Values estimated by a neural network for possibly hypothetical materials

Calculations on cubic Li₂MgSi (lithium magnesium silicide) (P4̄3m) with ML-r²SCAN yield a B0 of 46.2 GPa.

Calculations on CaCdHf2O6 (R3) with ML-r2SCAN+U yield a B0 of 157 GPa.